Estimated by a model fitted to DFT

Silver in place of one boron atom next to a Cu_B substitution in cubic BN was studied in surrogate HSE06 (remark: shallow levels aren't counted), where its transition level above valence band (-1/-2) equals 2.15 eV.
Within ML-estimated HSE06, a single As atom replacing Al adjacent to a single F interstitial in corundum (Al2O3) (remark: shallow levels aren't counted) is found to have a thermodynamic charge transition level (+1/0) from the valence band of 4.14 eV.